Surrogate-model predictions

* BeO, interstitial In in charge state +3, wurtzite: surrogate r2SCAN activation energy for migration 1.72 eV
* α-Al2O3, lutetium substituting for aluminum next to an extra, interstitial aluminum atom: ML-predicted HSE06 binding energy (positive if they attract) (Lu_Al(0) + Al_i(+1) → Lu_Al–Al_i(+1)) 0.75 eV
* polar orthorhombic HfO2, single Cu interstitial with a single Mg atom replacing Hf as its nearest neighbour: ML-predicted HSE06 (remark: shallow levels aren't counted) transition level for -1/-3 relative to the VBM 5.37 eV
* Ge-I, Se at a site normally held by Ge as a nearest neighbour of substitutional Te on the Ge site: ML-predicted HSE06 reaction energy gain for Se_Ge(+2) + Te_Ge(+2) + 2 e⁻ → Se_Ge–Te_Ge(+2) 0.19 eV
* cubic CaF2, C_F-Zr_Ca complex: ML-HSE06 complex binding energy for total charge -1 2.52 eV
* CdTe, Y_Cd-V_Cd pair with charge -1, zinc-blende: ML-HSE06 kinetic barrier to long-range diffusion 1.28 eV
* zinc-blende GaAs, nearest-neighbour configuration of substitutional La on the Ga site and substitutional Mg on the Ga site: estimated HSE06 energy lowering upon pairing, La_Ga(0) + Mg_Ga(-1) → La_Ga–Mg_Ga(-1) 0.02 eV
* ZB InP, vacancy of In next to interstitial Cu: ML-HSE06 binding energy of the -1 complex 1.47 eV